ML estimates for real and hypothetical materials.

Q: What does ML-r2SCAN+rVV10 give for amorphous GeSeS (atomic ratio Ge:Se:S = 20:57:23) (remark: a learned potential made the glass)?
A: The mean coordination is 2.4.

Task: estimate the ML-r2SCAN+rVV10 result for amorphous AsSeS (atomic ratio As:Se:S = 58:33:9) (remark: a learned potential made the glass).
Answer: mean coordination 2.6

Q: What does ML-r2SCAN+rVV10 give for amorphous TaBC (atomic ratio Ta:B:C = 5:20:75, 2.896 g/cc) (remark: a learned potential made the glass; the potential biases the coordination)?
A: The mean coordination is 3.9.

Task: estimate the ML-r2SCAN+rVV10 result for amorphous YH (atomic ratio Y:H = 95:5, 2.596 g/cc) (remark: a learned potential made the glass; the potential biases the coordination).
Answer: mean coordination 8.9

Q: What does ML-r2SCAN give for TaTiPd glass (atomic ratio Ta:Ti:Pd = 53:32:15) (remark: a learned potential made the glass)?
A: The mean coordination is 12.6.

Q: What does ML-r2SCAN give for CoNiB glass (atomic ratio Co:Ni:B = 59:32:9) (remark: a learned potential made the glass)?
A: The mean coordination is 12.3.

Q: What does ML-r2SCAN+rVV10 give for amorphous SiTeS (atomic ratio Si:Te:S = 21:49:30) (remark: a learned potential made the glass)?
A: The mean coordination is 2.5.

Task: estimate the ML-r2SCAN+rVV10 result for amorphous SiTe (atomic ratio Si:Te = 42:58) (remark: a learned potential made the glass).
Answer: mean coordination 2.8

Task: estimate the ML-r2SCAN result for FeHfCoSi glass (atomic ratio Fe:Hf:Co:Si = 78:10:4:8) (remark: a learned potential made the glass).
Answer: mean coordination 12.6

Task: estimate the ML-r2SCAN result for amorphous Zr73Pt16W4Cu7 (remark: a learned potential made the glass).
Answer: mean coordination 12.4

Task: estimate the ML-r2SCAN result for WBa glass (atomic ratio W:Ba = 66:34) (remark: a learned potential made the glass).
Answer: mean coordination 10.9

Q: What does ML-r2SCAN+rVV10 give for amorphous PSeS (atomic ratio P:Se:S = 27:54:19) (remark: a learned potential made the glass)?
A: The mean coordination is 2.3.

Task: estimate the ML-r2SCAN result for amorphous FeSiP (atomic ratio Fe:Si:P = 38:16:46) (remark: a learned potential made the glass).
Answer: mean coordination 8.4

Task: estimate the ML-r2SCAN+rVV10 result for amorphous SiCN₁.₃₃₃ (2.262 g/cc) (remark: a learned potential made the glass; the potential biases the coordination).
Answer: mean coordination 3.1

Q: What does ML-r2SCAN+rVV10 give for amorphous GaGeSiTe (atomic ratio Ga:Ge:Si:Te = 13:5:36:46) (remark: a learned potential made the glass)?
A: The mean coordination is 3.1.

Task: estimate the ML-r2SCAN result for WAlZrB glass (atomic ratio W:Al:Zr:B = 67:13:4:16) (remark: a learned potential made the glass).
Answer: mean coordination 12.1

Task: estimate the ML-r2SCAN+rVV10 result for amorphous SbTeS (atomic ratio Sb:Te:S = 12:30:58) (remark: a learned potential made the glass).
Answer: mean coordination 2.2

Q: What does ML-r2SCAN give for amorphous Cu65B17P18 (remark: a learned potential made the glass)?
A: The mean coordination is 10.2.

Q: What does ML-r2SCAN give for FeTaSrB glass (atomic ratio Fe:Ta:Sr:B = 56:23:11:10) (remark: a learned potential made the glass)?
A: The mean coordination is 11.5.

Q: What does ML-r2SCAN+rVV10 give for TaTiSi glass (atomic ratio Ta:Ti:Si = 55:13:32) (remark: a learned potential made the glass)?
A: The mean coordination is 12.1.

Task: estimate the ML-r2SCAN result for ZrSiB glass (atomic ratio Zr:Si:B = 86:3:11) (remark: a learned potential made the glass).
Answer: mean coordination 12.0

Q: What does ML-r2SCAN give for amorphous Fe74Si21Co5 (remark: a learned potential made the glass)?
A: The mean coordination is 12.5.

Q: What does ML-r2SCAN give for amorphous NiBiSi (atomic ratio Ni:Bi:Si = 26:15:59) (remark: a learned potential made the glass)?
A: The mean coordination is 7.4.

Task: estimate the ML-r2SCAN result for amorphous Co60Ta24Zr16 (remark: a learned potential made the glass).
Answer: mean coordination 12.4